We used a machine-learned model to estimate what the named method would give for every value below; these are not calculations or measurements. Some random noise has been added.

In this work, the dopant segregation energy for Sc at an interstitial site at an interface site in the Hf3Ge2/Ge(110) stack (remark: an idealized interface) at the ML-r2SCAN level is about -2.5 eV.
For the work of separation after relaxation of the interface between Au(001) and HfO2(-111) (baddeleyite structure) containing 5.7 Mn atoms per square nanometre (remark: not checked against measurements), ML-r2SCAN yields about 1.2 J/m².
The entry for an extra Ni atom between lattice sites at the boundary between SiGe(001) and a film of RhO2 (remark: an idealized interface) records the ML-r2SCAN interface segregation energy (referenced to the dopant inside the semiconductor, negative if the best interface site attracts it) as about -1.3 eV.
If you need the defect binding energy (pair and separate parts all uncharged, positive means bound) for one Hf atom in an interstitial position as a nearest neighbour of the As_C substitutional defect in 3C-SiC, ML-HSE06 gives 0.3 eV.
The ML-HSE06 functional places the pair binding energy (neutral charge states, negative if unbound) for Mn on the Si sublattice and one vanadium atom in an interstitial position side by side in SiGe at about 2.8 eV.
ML-HSE06 | cubic BN with Ni at a site normally held by B sitting right next to an extra F atom between lattice sites | pair dissociation energy (energy needed to split the neutral pair into isolated neutral defects) | 1.98 eV
Result for Sn(100) deposited over 7.8e14 atoms/cm² of S on V-ended V2AlC(0001) (211 MAX structure) (remark: not checked against measurements), ML-r2SCAN level, relaxed work of separation: 0.3 J/m².
Our ML-r2SCAN+rVV10 estimate of the relaxed work of separation for the Ag(111)/Mn5Si3-type Ti5Si3(10-10) interface with 1.4e15 atoms/cm² of O (remark: this method has passed no lab check, and failed one on pairs that react) is 0.78 J/m2.
Property: relaxed separation energy per unit area; system: W(110)/Al2SiO5(001) (andalusite structure) with O at 1/3 monolayer coverage between film and substrate (remark: not checked against measurements); ML-r2SCAN value: about 1.10 J/m2.
The relaxed work of separation (impurity left on the energetically preferred surface) for an overlayer of Pt3Sn(111) on O-ended PdCoO2(0001) (delafossite structure) with 3.4 O atoms per square nanometre at the buried interface (remark: this method has passed no lab check, and failed one on pairs that react), according to ML-r2SCAN+rVV10, is 2.13 J/m².
